Estimated by a model fitted to DFT

{"compound": "β-Ga2O3", "space_group": "C2/m", "system": "nearest-neighbor pair of a chlorine atom at an interstitial site and a N_O substitution", "method": "surrogate HSE06", "remark": "shallow levels aren't counted", "+2/+1 level relative to the VBM [eV]": 1.49}
{"compound": "rutile GeO2", "space_group": "P42/mnm", "system": "complex of the Ga_O substitutional defect and S on the O sublattice at nearest-neighbour separation", "method": "estimated HSE06", "remark": "shallow levels aren't counted", "+1/0 level relative to the VBM [eV]": 2.45}
{"compound": "fluorite CaF2", "system": "extra, interstitial Mn atom beside a H atom at an interstitial site", "method": "ML-predicted HSE06", "remark": "shallow levels aren't counted", "thermodynamic 0/-1 level above the valence band [eV]": 7.49}
{"compound": "4H-SiC", "system": "1NN complex of one S atom in place of a host C atom with an extra Li atom between lattice sites", "method": "surrogate HSE06", "remark": "shallow levels aren't counted", "+3/+1 thermodynamic level (from VBM) [eV]": 1.7}